Estimates, from a fitted model

# ML-estimated formation enthalpy [eV per atom]; ML-estimated thermal conductivity λ [W/m·K]; ML-estimated Debye θ [kelvins]; ML-estimated Young's modulus [GPa]; ML-estimated fusion temperature [K]
cesium selenide (Cs4Se9) (space group P2_1/m, monoclinic) = -0.76 0.56 130 16.8 710
BeBr4Ni = -0.91 1.88 160 25.3 750
manganese nickel germanide (Mn2Ni2Ge3) = -0.25 7.5 370 162 1100
rhodium silicide (RhSi3) = -0.15 17.3 440 149 1200
Mg2Hg11 intermetallic = -0.10 28.7 98 22.4 430
BrGdS = -2.30 1.36 200 45.8 1500
BaCo4 intermetallic = 0.10 10.7 230 78 1300
Ru2Sb3 = -0.21 5.4 310 168 1500
TiSn intermetallic = -0.43 4.42 320 137 1600
iron bismuth fluoride (FeBi3F12) = -2.43 1.10 250 60 800
barium ruthenium bromide (Ba3Ru2Br12) = -1.54 0.56 140 23.3 830
ytterbium germanide (Yb3Ge) = -0.54 1.27 170 50 1200
calcium nickel boride (Ca3Ni20B6) = -0.30 29.8 420 189 1500
CCo (space group Pm-3m, cubic) = 0.16 19.7 630 306 1600
Cl2H2MnS = -0.91 1.66 240 26.4 610
ScMo2 = -0.06 36.2 350 153 2200